Q: What does ML-r2SCAN and r2SCAN+rVV10 give for LiPt3O3N3H3Cl (No. 160)?
A: The high-frequency relative permittivity is 6.17.

Q: What does ML-DFT-HSE06 give for Ba(VF6)(AlF4) (No. 62)?
A: The high-frequency relative permittivity is 2.28.

Q: What does ML-DFT-r2SCAN give for LiTi4Ga6AsO20 (No. 158)?
A: The high-frequency relative permittivity is 4.67.

Task: estimate the ML-DFT-HSE06 result for BiPO3 (Imma).
Answer: high-frequency relative permittivity 4.63